| Formula | Space group | System | Method | Result |
|---|---|---|---|---|
| Pt6Ge3Sb (010) surface | Pmc21 | - | ML-r2SCAN | O adsorption energy (r2SCAN) 1.44 eV |
| AlRhZrO5 (130) surface | Cc | - | an ML model of the study of adsorption in HSE06+D4 (starting from r2SCAN's structures) | ΔE_ads(OH) at the HSE06-D4 level -0.69 eV |
| Pd9In2Ga (112) surface | P4/mmm | - | an ML model of the study of adsorption in HSE06+D4 (starting from r2SCAN's structures) | ΔE_ads(CH3) at the HSE06-D4 level 0.64 eV |
| Po8Sb3Au9Se4 (001) surface | Pmmn | - | an ML model of the study of adsorption in HSE06+D4 (starting from r2SCAN+rVV10's structures) | O adsorption energy (HSE06+D4) 1.96 eV |
| InSn4N (001) surface | C2/m | - | an ML model of the study of adsorption in HSE06 (starting from r2SCAN's structures) | CO adsorption energy (HSE06) 0.00 eV |
| Ga16Ni8Ir7Rh | P-3m1 | (10-10) surface | ML-RPBE | hydrogen adsorption energy calculated with the RPBE functional -0.31 eV |
| Ba2InTaO6 (barium indium tantalate) | Fm-3m | (110) slab | ML-RPBE | ΔE_CO* (RPBE) -0.82 eV |
| NiCu2SnSb2 (001) surface | P4/mmm | - | an ML model of the study of adsorption in HSE06+D4 (starting from r2SCAN's structures) | ΔE_ads(CH3) at the HSE06-D4 level 0.96 eV |
| Hf2SiC | P63/mmc | (10-13) surface | ML-r2SCAN | H adsorption energy (r2SCAN) -1.17 eV |
| Tb2Ag12Ge7 (10-10) surface | P-6 | - | ML-RPBE | ΔE_CH3* (RPBE) 0.59 eV |
| Ni | Fm-3m | (110) surface | ML-r2SCAN | H adsorption energy (r2SCAN) -0.58 eV |
| CaGd3Tb4N8 (001) surface | I4/mmm | - | ML-r2SCAN | S adsorption energy (r2SCAN) -1.49 eV |